None of the values below was calculated or measured; each is a machine-learned estimate of what the named method would yield. Some random noise has been added.

If surrogate r2SCAN meta-GGA is used for the ErS/Si(111) heterointerface hosting the Ni_i defect (remark: an idealized interface), the resulting segregation energy (negative when the best interface site is more stable than a site inside the semiconductor) is about -1.0 eV.
As for an interstitial manganese atom at an interface site in the NiSi2/SiGe(100) stack (remark: an idealized interface), the dopant segregation energy with surrogate r2SCAN meta-GGA comes out at -3.6 eV.
Based on surrogate r2SCAN meta-GGA, the segregation energy (energy change on moving the dopant from inside the semiconductor to its most stable interface site) for the Ti5Sn3/Si(111) heterointerface hosting a single gold interstitial (remark: an idealized interface) is estimated at -3.2 eV.
For the Fe_i defect at the interface that Si(100) forms with Nb3Sn (relaxed from COD 1523423) (remark: an idealized interface), we find the surrogate r2SCAN meta-GGA interfacial segregation energy (energy at the preferred interface site, taking the semiconductor interior as zero) to be -2.5 eV.
With exchange and correlation described by surrogate r2SCAN meta-GGA, the bulk-to-interface transfer energy (dopant energy at the best interface site minus that in the semiconductor) for substitutional selenium on the Ge site at the plane of contact between TiSi2 and Ge(100) (remark: an idealized interface) is -2.6 eV.
In the surrogate r2SCAN meta-GGA description of one magnesium atom in place of a host Si atom at the junction of amorphous HfTiO4 and Si(100) (remark: an idealized interface; a learned potential made the glass), the best-site segregation energy (interface minus semiconductor interior) is -1.7 eV.
For the N_i defect where Hf5Ge3 meets Si(100) (remark: an idealized interface), the surrogate r2SCAN meta-GGA dopant segregation energy (best interface site relative to the semiconductor interior, negative if the interface is preferred) is -1.8 eV.
This section concerns the selenium-on-Si substitution located at the Si(111)/In (body-centred tetragonal) boundary (remark: an idealized interface), whose bulk-to-interface transfer energy (dopant energy at the best interface site minus that in the semiconductor) in surrogate r2SCAN meta-GGA is -1.8 eV.
For the best-site segregation energy (interface minus semiconductor interior) of an extra tantalum atom between lattice sites sitting between the Co (hcp) film and the Si(100) surface (remark: an idealized interface), surrogate r2SCAN meta-GGA yields -2.6 eV.
The surrogate r2SCAN meta-GGA data give the segregation energy per atom (most stable interface position minus a position inside the semiconductor) for Lu3Si5 on Ge(111) with an extra zinc atom between lattice sites at the interface (remark: an idealized interface) as -1.96 eV.
With exchange and correlation described by surrogate r2SCAN meta-GGA, the segregation energy per atom (most stable interface position minus a position inside the semiconductor) for one hydrogen atom in an interstitial position placed at the Tl-on-Si(100) interface (remark: an idealized interface) is -1.5 eV.
